| crystal | symmetry | system | functional | remark | result |
|---|---|---|---|---|---|
| RbSbSeS | P-1 | - | ML-r2SCAN+rVV10 | - | effective mass of electrons 0.7 m₀ |
| Cs2Zn3SiAs4 | C222 | temperature: 300 | ML-r2SCAN+rVV10 | - | isotropic average of the lattice thermal conductivity tensor at 300 K without isotopic disorder (phonon Boltzmann equation, r2SCAN meta-GGA) 1.6 W m-1 K-1 |
| CoIr2 | Pa-3 | - | ML-HSE06 | - | estimated VBM–CBM gap 0.0 eV |
| TmSc6GaO12 | P21212 | - | ML-HSE06 | - | ε_s 17 |
| Hf2IrCu | P4/mmm | - | ML-r²SCAN | - | estimated VBM–CBM gap 0.0 eV |
| gold | - | isolated W solute atom | ML-r²SCAN | - | ΔH_sol (elemental solute reference) 2.4 eV |
| a-Ge29.2Sc7.3O51.4N12.1 | - | - | an ML model of a learned potential | - | mass density 3.8 g cm⁻³ |
| Ba12Li5Ge2Au14 | P-3m1 | - | ML-r²SCAN | - | bulk modulus B 34 GPa |
| Ag2Cr2SiSe6(1 3 -1) slab | C2/m | from the bulk band edges | ML-r²SCAN | - | ionization potential (IP) 5.5 eV |
| SrGaAlTe4 | P4/nbm | Ga_Al, defect formation energy minimized over growth conditions | ML-r2SCAN+rVV10 with HSE06 band edges | further charges may be stable | formation energy for E_F in the middle of the band gap 0.0 eV |
| SiAg6SnTe6 | Cc | - | ML-r2SCAN+rVV10 | - | shear modulus G 13 GPa |
| tetragonal Mn2Au(103)/MgS2(100) (Pa-3), lattice match 2 | - | - | ML-r2SCAN+rVV10 with HSE06 band edges | this method failed a lab check | n-type Schottky barrier 2.2 eV |
| Sn(100) on Pt2Si(101) (ThH2 type) | - | - | ML-r2SCAN+rVV10 | this method failed a lab check | ideal work of separation (W_sep) 1.9 J/m2 |
| cubic CoGa(110) deposited on tetragonal Sr2TiO4(001) | - | - | ML-r2SCAN+rVV10 | this method failed a lab check | separation work 0.8 J/m2 |
| Zr3Zn2Al | Cmmm | - | ML-r²SCAN | - | shear modulus G 40 GPa |
| TaNb2Ga7Cu6W8 | F-43m | - | ML-r²SCAN | - | ω_p 1.8 eV |
| Na2Si2Se5(0 0 1) slab | Cmcm | - | ML-r2SCAN+rVV10 | - | specific surface energy 0.2 J/m2 |
| MnCeBr3 | R-3 | (02-21) surface | ML-r2SCAN+U+rVV10 | - | ionization potential (IP) 4.7 eV |
| osmium monosilicide | P2_13 | - | ML-r²SCAN | - | isotropic average of the lattice thermal conductivity tensor at 300 K without isotopic disorder (phonon Boltzmann equation, r2SCAN meta-GGA) 18 W m-1 K-1 |
| Ca5P4 | Cmce | V_Ca | ML-r2SCAN with HSE06 band edges | further charges may be stable | (0/-) thermodynamic transition level above the valence band edge 0.1 eV |
| C14Na8N2O8 | P-1 | - | ML-r2SCAN+rVV10 | - | estimated VBM–CBM gap 2.3 eV |
| Fm-3m ScSb(100) on P6/mmm NbAu2(11-20) | - | - | ML-r2SCAN+rVV10 | this method failed a lab check | separation work 2.2 J/m2 |
| Y3Rh3CdSn2 | Amm2 | - | ML-r²SCAN | - | formation energy -0.8 eV per atom |
| amorphous Hf71Nb16Si13 oxide | - | - | ML-r2SCAN+rVV10 | a learned potential made the glass | mass density 7.6 g cm⁻³ |